Compound & Space group & Case & Functional & Remark & Result \\
\hline
amorphous Bi69Si31 oxide & - & - & ML-r2SCAN+rVV10 & a learned potential made the glass & formation energy -1.91 eV/atom \\
monolayer WSSe (S side down) on Ti3C2Cl2 & - & - & ML-r2SCAN+rVV10 with HSE06 band edges & this method failed a lab check & electron barrier 0.62 eV \\
La2Pd2Sc (221) & P4/mbm & - & ML-RPBE & - & adsorption energy of O by RPBE -3.13 eV \\
Lu4Ga2O9 & P21/c & - & ML-r2SCAN & without LO-TO splitting & highest zone-center phonon frequency 801 cm⁻¹ \\
AlCrSe4Zn & Imma & interstitial selenium (Se(i)) diffusion, path: the easiest & ML-r2SCAN+rVV10 on a learned potential's paths & - & migration barrier 0.24 eV \\
MgCa3Te4 & P21212 & at 300 K & ML-r2SCAN+rVV10 & - & isotopically pure lattice thermal conductivity 2.56 W/(m K) \\
AgGaSTe (110) & I212121 & - & ML-r2SCAN+rVV10 & - & ionization potential 5.77 eV \\
F2H3NaO6P2 (10-10) & P-3m1 & from the bulk band edges & ML-r2SCAN & - & ionization potential 8.17 eV \\